Within ML-r2SCAN+rVV10, BeCdCu2Sn3Te10 (I-42m) is found to have a crystal binding energy relative to isolated atoms of 3.06 eV per atom.
Within ML-r²SCAN, hexagonal Ag1 Au4 Fe4 (P6_3/mmc) is found to have a crystal binding energy relative to isolated atoms of 3.79 eV per atom.
orthorhombic Mg2 Rh1 Sr1 (Cmcm) was studied in ML-r²SCAN, where its crystal binding energy relative to isolated atoms equals 3.04 eV per atom.
orthorhombic Al1 Re1 Si1 (Fdd2) was studied in ML-r²SCAN, where its crystal binding energy relative to isolated atoms equals 5.73 eV per atom.
Within ML-r²SCAN, Y2Au5InB2 (P4/mbm) is found to have a crystal binding energy relative to isolated atoms of 4.53 eV per atom.
monoclinic H2 I2 Pb3 S3 (C2/m) was studied in ML-r²SCAN, where its crystal binding energy relative to isolated atoms equals 2.91 eV per atom.
Within ML-r²SCAN, rhombohedral Au1 Cu2 Mg1 Sc4 (R-3m) is found to have a crystal binding energy relative to isolated atoms of 3.96 eV per atom.
orthorhombic As2 Se2 Te1 (Pnma) was studied in ML-r2SCAN+rVV10, where its crystal binding energy relative to isolated atoms equals 2.83 eV per atom.
Within ML-r²SCAN, cubic Cu1 Pd6 Pt1 (Fm-3m) is found to have a crystal binding energy relative to isolated atoms of 4.34 eV per atom.
tetragonal Cd3 In1 N1 S3 (P-4) was studied in ML-r2SCAN+rVV10, where its crystal binding energy relative to isolated atoms equals 3.09 eV per atom.
Within ML-r²SCAN, trigonal Ca9 Ni4 Sb5 Sm1 (P-3m1) is found to have a crystal binding energy relative to isolated atoms of 3.66 eV per atom.
Within ML-r²SCAN, triclinic ordered La3AlCoTe3.5S3.5 (P-1) is found to have a crystal binding energy relative to isolated atoms of 4.86 eV per atom.
Within ML-r²SCAN, Pd3Pt (Pmmm) is found to have a crystal binding energy relative to isolated atoms of 4.50 eV per atom.
Within ML-r2SCAN+rVV10, triclinic Cl7 Mo1 Tc1 (P-1) is found to have a crystal binding energy relative to isolated atoms of 3.56 eV per atom.
tetragonal Fe3 Ni1 Os2 Si2 (P4_2/nnm) was studied in ML-r²SCAN, where its crystal binding energy relative to isolated atoms equals 5.74 eV per atom.
Mn2Sc2S5 (I-4) was studied in ML-r2SCAN+rVV10, where its crystal binding energy relative to isolated atoms equals 5.04 eV per atom.
Within ML-r²SCAN, tetragonal Ag1 Rh1 Sc4 (P4/mmm) is found to have a crystal binding energy relative to isolated atoms of 4.44 eV per atom.
Within ML-r²SCAN, chalcopyrite ZnSiSb2 is found to have a crystal binding energy relative to isolated atoms of 2.83 eV per atom.
monoclinic Mg2 S1 (Pc) was studied in ML-r²SCAN, where its crystal binding energy relative to isolated atoms equals 3.09 eV per atom.
Within ML-r²SCAN, monoclinic F8 Fe1 Sb1 (P2_1/m) is found to have a crystal binding energy relative to isolated atoms of 3.93 eV per atom.
tetragonal Bi2 I2 O4 Ti1 (I4/mmm) was studied in ML-r2SCAN+rVV10, where its crystal binding energy relative to isolated atoms equals 4.48 eV per atom.
triclinic uranium sesquioxide (P1) was studied in ML-r²SCAN, where its crystal binding energy relative to isolated atoms equals 7.07 eV per atom.
Within ML-r²SCAN, orthorhombic Cd1 Ge1 Li2 O4 (Pnma) is found to have a crystal binding energy relative to isolated atoms of 4.34 eV per atom.
orthorhombic Cu4 Si6 Zr5 (Immm) was studied in ML-r2SCAN+rVV10, where its crystal binding energy relative to isolated atoms equals 5.76 eV per atom.
Within ML-r2SCAN+rVV10, cubic Bi3 Pa1 (Pm-3m) is found to have a crystal binding energy relative to isolated atoms of 3.82 eV per atom.
monoclinic Ge3 Pd2 Pt2 (C2/m) was studied in ML-r²SCAN, where its crystal binding energy relative to isolated atoms equals 4.85 eV per atom.
monoclinic Ge1 Mn2 Se6 Ta1 (C2/m) was studied in ML-r2SCAN+rVV10, where its crystal binding energy relative to isolated atoms equals 4.24 eV per atom.
trigonal Al2 Cu1 Ti3 (P-3m1) was studied in ML-r²SCAN, where its crystal binding energy relative to isolated atoms equals 4.52 eV per atom.
ZrCuAs2 (P4/nmm) was studied in ML-r²SCAN, where its crystal binding energy relative to isolated atoms equals 4.52 eV per atom.
Within ML-r2SCAN+rVV10, triclinic Ge1 O1 Pb1 (P-1) is found to have a crystal binding energy relative to isolated atoms of 4.16 eV per atom.
Within ML-r²SCAN, tetragonal Co3 Ti2 Y1 (P4/mmm) is found to have a crystal binding energy relative to isolated atoms of 4.91 eV per atom.
Within ML-r²SCAN, orthorhombic Ag5 Au6 V1 (Cmmm) is found to have a crystal binding energy relative to isolated atoms of 3.32 eV per atom.